- C2H8Cl3CdN (P21/c): ML-r2SCAN+rVV10 energy separation between the two lowest conduction bands 0.40 eV
- YNbS4 (I41/a): ML-r²SCAN energy separation between the two lowest conduction bands 0.07 eV
- H17 N3 O2 Si15 (#143): ML-r2SCAN+rVV10 energy separation between the two lowest conduction bands 0.06 eV
- Ag1 Br6 Cr1 Cs2 (#14): ML-r²SCAN energy separation between the two lowest conduction bands 0.09 eV
- Be2 H7 K1 Na2 (#113): ML-r²SCAN energy separation between the two lowest conduction bands 0.14 eV
- Ba3 O5 Sc2 Te1 (#123): ML-r²SCAN energy separation between the two lowest conduction bands 0.24 eV
- Al42 Ge36 Si1 (#167): ML-r²SCAN energy separation between the two lowest conduction bands 0.02 eV
- Ac1 Li1 O8 W2 (#2): ML-r²SCAN energy separation between the two lowest conduction bands 0.05 eV